| Compound | Symmetry | Functional | Remark | Predicted band gap [eV] |
|---|---|---|---|---|
| tetragonal BaRu4O8 | I4/m, No. 87 | ML-HSE06 | - | 0.2 |
| monoclinic In2SiTe4 | P21/c, No. 14 | ML-HSEsol | - | 1.3 |
| rhombohedral CuMgFe4O8 | R3m, No. 160 | ML-HSE06 | - | 1.9 |
| monoclinic MgCdIn4Te3Se4S | C2/m, No. 12 | ML-DD-r2SCANH with spin-orbit coupling | - | 1.3 |
| trigonal KFe2CuO6 | P-3m1, No. 164 | ML-HSE06 | - | 1.2 |
| tetragonal In2GeTe | I-42d, No. 122 | ML-QSGW | - | 0.6 |
| tetragonal Sr2Ca2BiSbSe | I4mm, No. 107 | ML-HSE06 | - | 1.2 |
| orthorhombic AgSb2O6 | F222, No. 22 | ML-GW (G₀W₀@HSE06) | - | 2.2 |
| monoclinic Bi2MgO4 | P21/c, No. 14 | ML-HSE06 | - | 3.6 |
| orthorhombic NaLiSnBr4 | Imma, No. 74 | ML-HSE06 | - | 3.4 |
| triclinic Cs2Rb2Th2CdO7 | P-1, No. 2 | ML-HSE06 | - | 3.8 |
| Sc4BSe3 | R-3m | ML-HSE06 | - | 0.0 |
| monoclinic CaSn(PO4)2 | C2/m, No. 12 | ML-DD-RSH-CAM with spin-orbit coupling | - | 8.0 |
| PuZn8S6ICl7 | P-4m2 | ML-HSE06 | - | 1.3 |
| rhombohedral Pr16NiGe16Si15 | R3, No. 146 | ML-HSE06 | 4f levels left out | 0.0 |
| orthorhombic Hg3SeTe2 | Imm2, No. 44 | ML-HSE06 | - | 0.0 |
| orthorhombic Fe2B4AsPH12O8 | Pnma, No. 62 | ML-HSE06 | - | 3.7 |
| tetragonal Ce2FeGeC | P4/mmm, No. 123 | ML-HSE06 | - | 0.0 |
| C11H16Cl2N2OPd | C2 | ML-HSE06 | - | 3.8 |
| trigonal SrCa6Ta2O12 | P-3c1, No. 165 | ML-DD-r2SCANH with spin-orbit coupling | - | 6.8 |
| FeCeF7 | P-1 | an ML model of an optimally tuned hybrid with spin-orbit coupling | - | 6.3 |
| NaPaCo2PtS6 | P-1 | ML-HSE06 | - | 1.5 |
| monoclinic GaCrS3 | C2/c, No. 15 | ML-HSE06+D3 | - | 2.2 |
| tetragonal K2PtBrF5 | I4mm, No. 107 | ML-HSE06 | - | 3.8 |